Learned estimates of DFT results for possibly hypothetical materials (not calculations):

Cs3HfTl3S2Br14 in P2/c by ML-HSE06 -> estimated band-gap energy 2.52 eV
InNbO4(010)/NaF(100) interface, coincidence cell 2 by ML-r2SCAN+rVV10 with HSE06 band edges -> Ev(InNbO4) - Ev(NaF) 2.01 eV
Y2MoO6 in P321 by ML-r2SCAN+U+rVV10 -> estimated band-gap energy 2.87 eV
amorphous Ge16Sb12Se72 by an ML model of a learned potential -> mass density 4.38 g/cm3